Rough figures, taken from calculations and perturbed at random.

Turning to In0.875Ga0.125Sb/InSb on In0.875Ga0.125Sb(001), the approximate HSE06+SOC electron barrier from the first layer into the second amounts to 0.05 eV.
For RuAl(110) in contact with Zr-terminated Zr₂SnC(0001), the work of separation at the approximate r2SCAN+rVV10 level of theory is about 4.67 J/m².
The approximate r2SCAN+rVV10 with HSE06 band edges data give the conduction offset (film less substrate) for a film of BiFeO₃(11-20) [R3c] on SiGe(110) [F-43m] as about -0.3 eV.
At the approximate r²SCAN level, the segregation energy (from the interior of Si) for an interfacial Ga_Ge or Ga_Si defect in the Si₀.₇₅Ge₀.₂₅/Si(110) heterostructure (1.19 × 10¹⁴ atoms per square centimeter) (remark: the alloy is an ordered stand-in) is about -0.12 eV.
If approximate dielectric-dependent hybrid+SOC is used for the LaₓBi₁₋ₓInO₃ (x = 0.5)/KTaO₃ interface on KTaO₃(001), the resulting hole barrier from the first layer into the second is about 0.82 eV.
For a system consisting of the O_C-Si_C associate in 4H-SiC (P6₃mc), the approximate r²SCAN lowest energy found relative to the nearest pair (charge +2, 4.36 Å apart) is about -0.2 eV.
Question: For the P–vacancy pair moving on the N sublattice in ZrN (Fm-3m, rock-salt), what is the migration barrier (in all three dimensions) in approximate r²SCAN? Answer: about 3.8 eV.
For reference, the approximate HSE transition level above valence band (+3/+2) for interstitial N in monoclinic HfO2 (P21/c) (remark: N_i can rearrange into a lower defect) is 0.84 eV.
For the Cl_C-Sc_Si associate in 4H-SiC, the binding energy (positive if they attract) (between neutral defects) expected from approximate HSE is 3.18 eV.
The approximate r2SCAN+rVV10 with HSE06 band edges value of the hole barrier from the lower sheet into the upper for In2Se3-oct on WSTe (remark: unreliable, as it has next to no gap; this method failed a lab check: barrier for holes) is about 1.4 eV.
We report the approximate r2SCAN (VASP, relaxed, spin orbit: False) segregation energy from the bulk for a-Ti₀.₅₀Si₀.₅₀/Si contact sample 10 with interstitial In in the film (site 2, neighbors: 2 Ti, 7 Si) as -0.81 eV.
In the case of the Zn–vacancy pair moving on the Ir sublattice in Ir, the top of the highest hop in which the guest moves from approximate r²SCAN is about 0.6 eV.
The predicted migration barrier (within the (0 0 1) plane) for interstitial W diffusion in TiO₂ (P4₂/mnm, rutile, +6 charge state), using approximate r²SCAN, is 1.07 eV.
For the Hf_Ge-Va_Ge associate in quartz-type GeO₂, the transition level above valence band (0/-1) at the approximate HSE level of theory is 3.43 eV.
Density functional theory with approximate r²SCAN puts the shift of the band offsets (In0.5Al0.5As less In0.5Ga0.5As) for Cl_i at the In₀.₅Al₀.₅As/In₀.₅Ga₀.₅As(001) heterointerface (1.44 × 10¹⁴ atoms per square centimeter) at -0.06 eV.
In the case of Bi substituting for As at the Al₀.₂₅Ga₀.₇₅As/GaAs(001) heterointerface (1.56 × 10¹⁴ atoms per square centimeter), the segregation energy (from the interior of Al0.25Ga0.75As) from approximate HSE is -0.1 eV.
Note on Sc substituting for Al or Ga at the Al₀.₂₅Ga₀.₇₅As/GaAs(001) interface (0.78 × 10¹⁴ atoms per square centimeter): segregation energy (from the interior of Al0.25Ga0.75As) with approximate r²SCAN is about -0.06 eV.
Estimated binding energy (positive if they attract) (between neutral defects) for the Ta_W-Hᵢ associate in 2H-WS₂ (approximate HSE): about 1.91 eV.
